All results below come from a machine-learned surrogate that estimates what the named method would give; none is a calculation or measurement. Some random noise has been added.

Within the estimated r2SCAN+rVV10 approximation, the impurity-modified work of separation for a layer of Rh(001) on a substrate of MoN(10-11) (δ-MoN structure) with an amount of Cl equivalent to 0.17 ML sandwiched between them (remark: this method has passed no lab check, and failed one on pairs that react) takes the value about 2.02 J/m2.
The relaxed separation work that estimated r2SCAN+rVV10 assigns to an overlayer of CoAl(110) on ε-TaN-type TaN(11-20) with F impurities at 1.4e15 cm⁻² at the buried interface (remark: this method has passed no lab check, and failed one on pairs that react) is 0.52 J/m2.
As for the Ni(111)/HfSiO4(100) (zircon structure) interface with 1/4 ML of Al (remark: not checked against measurements), the interfacial work of separation (both surfaces relaxed, impurity retained by the one that binds it more strongly) with estimated r2SCAN comes out at 1.1 J/m2.
At the estimated r2SCAN+rVV10 level, the work of separation (relaxed, with the impurity staying on whichever surface gives the lower energy) for RuAl(110) on WB(112) (α-MoB structure) with 1.2e15 atoms/cm² of Cl where the two meet (remark: this method has passed no lab check, and failed one on pairs that react) is 1.20 J/m2.
The estimated r2SCAN prediction for the work of separation (relaxed separated slabs minus the joined interface, per unit area, with the impurity on its preferred side) of Au(001) deposited over 10.2 atoms/nm² of Mn on β-gallia-type Ga2O3(010) (remark: not checked against measurements) is 2.3 J/m².
In the estimated r2SCAN+rVV10 description of Ru(0001) bonded to PdCoO2(01-12) (delafossite structure) with 8.7e14 N atoms per square centimetre in between (remark: this method has passed no lab check, and failed one on pairs that react), the separation energy per unit area (after relaxation, impurity kept on the side that minimizes the energy) is about 1.5 J/m2.
Estimated r2SCAN puts the impurity-modified work of separation for Ag(111) on rutile-type TiO2(110) with H impurities at 3.5e14 cm⁻² between them (remark: not checked against measurements) at 0.4 J/m².
Modelling Ga2O3(010) (β-gallia structure) covered first with H at a dose of 2.9e14 cm^-2 and then with Al(001) (remark: not checked against measurements) with estimated r2SCAN, one finds that the work of separation (relaxed, with the impurity staying on whichever surface gives the lower energy) is about 1.45 J/m².
As for a layer of Ag(111) on a substrate of fluorite-type NiSi2(111) with an amount of F equivalent to 0.86 ML sandwiched between them (remark: not checked against measurements), the work of adhesion (energy per area to part the interface into relaxed surfaces, leaving the impurity where the energy is lower) with estimated r2SCAN comes out at 0.2 J/m2.
We consider Cr(110) on anti-CdI2-type Ta2C(01-11) with a sheet density of 1.0e15 F atoms per cm² where the two meet (remark: not checked against measurements), for which the estimated r2SCAN relaxed film-substrate work of separation is 1.0 J/m².
If you need the work of separation (relaxed, with the impurity staying on whichever surface gives the lower energy) for Mo(110) deposited over 1.5 atoms/nm² of F on Sr-ended orthorhombic perovskite-type SrHfO3(010) (remark: this method failed a lab check: a work of adhesion's change between two substrates), estimated r2SCAN+rVV10 gives 1.3 J/m2.
